Output of a DFT surrogate for materials that may not exist

With ML-r2SCAN, we obtain for Lu3NS3 (Pnma) an energy separation between the two highest valence bands of 0.00 eV. With ML-r²SCAN+rVV10, we obtain for BaAgAsS4 (I-4) an energy separation between the two highest valence bands of 0.50 eV. Calculations on Rb2ZrF4Br2 (P-1) with ML-r²SCAN+rVV10 yield an energy separation between the two highest valence bands of 0.02 eV. Calculations on NaCa2ClO6 (Fm-3m) with ML-r2SCAN yield an energy separation between the two highest valence bands of 0.00 eV.